A fitted model's guesses for materials that may not exist (not simulated directly)

Within ML-r2SCAN+rVV10 with HSE06 band edges, Hf(10-10) [P63/mmc]/AlF3(10-11) [R-3c] (remark: this method failed a lab check) is found to have an n-type barrier height of 2.83 eV.

ScAl3(100) [Pm-3m]/La2O2Te(103) [I4/mmm] was studied in ML-r2SCAN+rVV10 with HSE06 band edges (remark: this method failed a lab check), where its n-type barrier height equals 0.94 eV.

PrH2(111) [Fm-3m]/C(111) [Fd-3m], coincidence cell 3 was studied in ML-r2SCAN+rVV10 with HSE06 band edges (remark: this method failed a lab check; 4f levels left out), where its n-type barrier height equals 4.22 eV.

Mg(0001) [P63/mmc]/Sr2Si(001) [Pnma] was studied in ML-r2SCAN+rVV10 with HSE06 band edges (remark: this method failed a lab check), where its n-type barrier height equals 0.33 eV.

Within ML-r2SCAN+rVV10 with HSE06 band edges, NbAu2(11-20) [P6/mmm]/AgCd2GaS4(100) [Pmn21], coincidence cell 2 (remark: this method failed a lab check) is found to have an n-type barrier height of 0.56 eV.

Within ML-r2SCAN+rVV10 with HSE06 band edges, VN(100) [Fm-3m]/BN(110) [F-43m] (remark: this method failed a lab check) is found to have an n-type barrier height of 2.60 eV.

Within ML-r2SCAN+rVV10 with HSE06 band edges, Pm-3m NiAl(111) on Fm-3m HgF2(100) (remark: this method failed a lab check) is found to have an n-type barrier height of -0.09 eV.

Cu(100) [Fm-3m]/Cu2ZnGeS4(001) [I-42m] was studied in ML-r2SCAN+rVV10 with HSE06 band edges (remark: this method failed a lab check), where its n-type barrier height equals 0.61 eV.

LaMg(110) [Pm-3m]/Al2O3(100) [C2/m] was studied in ML-r2SCAN+rVV10 with HSE06 band edges (remark: this method failed a lab check), where its n-type barrier height equals 1.43 eV.

Within ML-r2SCAN+rVV10 with HSE06 band edges, TaSb2(20-1) [C2/m]/Bi2Te2Se(0001) [R-3m] (remark: this method failed a lab check) is found to have an n-type barrier height of -0.44 eV.

HgIn(10-14) [R-3m]/PbF4(001) [I4/mmm] was studied in ML-r2SCAN+rVV10 with HSE06 band edges (remark: this method failed a lab check), where its n-type barrier height equals -0.21 eV.

Within ML-r2SCAN+rVV10 with HSE06 band edges, PdAs2(100) [Pa-3]/Sr2Ge(100) [Pnma] (remark: this method failed a lab check) is found to have an n-type barrier height of 0.58 eV.

Within ML-r2SCAN+rVV10 with HSE06 band edges, TaO2(100) [P42/mnm]/CaTiO3(001) [Pnma] (remark: this method failed a lab check) is found to have an n-type barrier height of 0.16 eV.

NdTe(100) [Fm-3m]/Bi2Te2S(0001) [R-3m] was studied in ML-r2SCAN+rVV10 with HSE06 band edges (remark: this method failed a lab check; 4f levels left out), where its n-type barrier height equals -0.96 eV.

Within ML-r2SCAN+rVV10 with HSE06 band edges, P63/mmc La(0001) on Cmc21 Si2N2O(110) (remark: this method failed a lab check) is found to have an n-type barrier height of 3.08 eV.

NiAl(110) [Pm-3m]/RuGa2(010) [Fddd] was studied in ML-r2SCAN+rVV10 with HSE06 band edges (remark: this method failed a lab check), where its n-type barrier height equals 0.71 eV.